Estimates, from a fitted model

For each compound: ML-estimated modulus of compression [GPa]; ML-estimated average volume per atom [Å³ per atom]; ML-estimated isotropic shear modulus [gigapascals]; ML-estimated room-temperature thermal conductivity [W/(m K)]
Mg0.16Mn2.84O4 | 166 10.75 54 4.4
Mn3Te | 59 16.76 33.3 4.4
Ba3Ta0.9Nb0.1MoO8.5 | 74 15.08 42.1 1.1
CrH8N2O4 | 30.0 8.19 17.3 1.8
Ru4GeC4 | 256 10.98 117 18
Fe2Na4O7Pt | 111 10.95 53 3.2
Ir0.2546Ge0.4154Se2 | 28.6 25.0 19.3 1.7
Ba4Sr6P6O17 | 67 16.24 34.0 1.9
MnP2Se6 [C2/m] | 26.7 24.7 13.3 4.2
ZrMoH2Se2O10 | 36.0 13.23 21.1 1.6
Na2Cd7 | 37.0 23.0 16.7 49
Yb0.5Pb0.951Au1.5 | 75 22.5 20.7 20
Sr2O3 | 87 15.43 42.4 2.8
Nd2Cu(SeO3)4 [P2_1/c] | 46.6 15.04 24.3 1.8
BaSi2NiSe6 | 35.0 25.0 15.9 0.8
diphosphorus trisulfide | 13.7 23.1 11.0 2.9
TbGaPtO5 | 180 12.11 69 3.9
GeIn2 | 48.0 24.7 13.0 27
Au0.1Pd0.9Te2 | 63 24.2 25.8 15
HoMgS3 | 70 21.5 33.3 2.0
silicon(II) oxide | 39.4 15.57 35.9 16
Zn2GeTe4 | 34.4 29.4 19.0 2.2
Sc2Ti2O7 | 195 11.09 96 3.2
dithallium triselenide | 22.2 28.1 9.1 0.54